At the ML model of a dielectric-dependent hybrid + spin-orbit coupling level, β-Ga$_2$O$_3$/β-AlGaO$_3$, (−201) orientation, at the in-plane lattice constant of β-Al$_{1.5}$Ga$_{0.5}$O$_3$ (remark: this method failed a lab check) shows a valence-band offset (β-Ga$_2$O$_3$ minus β-AlGaO$_3$) of 0.22 eV.